Approximate values from a learned model for possibly hypothetical materials (not simulated directly).

With ML-DFT-r2SCAN, we obtain for zirconium in nickel at 750 K a free energy of segregation to grain boundaries of -1.12 eV.